A fitted model's guesses for materials that may not exist (not simulated directly)

Calculations on the (10-2) surface of Mg2CdTe3 in P42/mnm with ML-r2SCAN+rVV10 yield an ionization energy of 5.94 eV. Calculations on the (0001) facet of As3HSr5 in No. 193 with ML-r2SCAN+rVV10 yield an ionization energy of 2.59 eV. Calculations on the (0001) facet of B2HfO6Pb in No. 148 with ML-DFT (r2SCAN) yield an ionization energy of 5.50 eV. With ML-DFT (r2SCAN), we obtain for the (101) facet of IS2SbZn4 in No. 121 an ionization energy of 5.60 eV. Calculations on the (010) facet of Ba2O5W in No. 19 with ML-DFT (r2SCAN) yield an ionization energy of 4.31 eV. Calculations on the (001) facet of As2BK3 in No. 71 with ML-r2SCAN+rVV10 yield an ionization energy of 2.39 eV. Calculations on the (111) surface of Ca2TaMoO6 in P21/c with ML-DFT (r2SCAN) yield an ionization energy of 4.04 eV. Calculations on the (110) surface of Na2ZnCl4 in Fd-3m with ML-DFT (r2SCAN) yield an ionization energy of 7.04 eV. With ML-DFT (r2SCAN), we obtain for the (10-2) facet of In6O12U in No. 15 an ionization energy of 6.66 eV. With ML-r2SCAN+rVV10, we obtain for the (105) surface of Ca4YAsTe4 in Immm an ionization energy of 4.39 eV. With ML-r2SCAN+U, we obtain for the (10-10) facet of silver chromite in No. 194 an ionization energy of 5.09 eV. Calculations on the (01-11) facet of CsO8Se2Y in No. 147 with ML-DFT (r2SCAN) yield an ionization energy of 7.50 eV. With ML-DFT (r2SCAN), we obtain for the (101) facet of Cl4Cs10NS8Sb in No. 44 an ionization energy of 3.76 eV. With ML-DFT (r2SCAN), we obtain for the (100) facet of CsFK2S in No. 33 an ionization energy of 2.43 eV. With ML-r2SCAN+D4, we obtain for the (0001) facet of Cl2Sb2Si in No. 166 an ionization energy of 5.44 eV. With ML-DFT (r2SCAN), we obtain for the (130) facet of Be3CdMg2Sb6Sr3 in No. 62 an ionization energy of 3.90 eV. With ML-DFT (r2SCAN), we obtain for the (01-18) surface of Ba3CaSe4 in R-3m an ionization energy of 4.50 eV. Calculations on the (110) surface of K2GeSeS2 in C2/m with ML-r2SCAN+rVV10 yield an ionization energy of 4.85 eV. With ML-DFT (r2SCAN), we obtain for the (213) surface of Rb3Mg2H7 in I4/mmm an ionization energy of 4.02 eV. Calculations on the (001) facet of Al3Te6Tl in No. 4 with ML-r2SCAN+rVV10 yield an ionization energy of 5.16 eV. With ML-r2SCAN+rVV10, we obtain for the (100) surface of CaBeSn2As4 in I-4 an ionization energy of 4.83 eV. With ML-r2SCAN+rVV10, we obtain for the (10-11) facet of ordered In0.5Al1.5S3 in No. 144 an ionization energy of 6.49 eV. Calculations on the (100) facet of AgCsGeSe3 in No. 90 with ML-DFT (r2SCAN) yield an ionization energy of 4.98 eV. With ML-r2SCAN+U, we obtain for the (100) surface of MnCr2O7 in I41/a an ionization energy of 7.75 eV.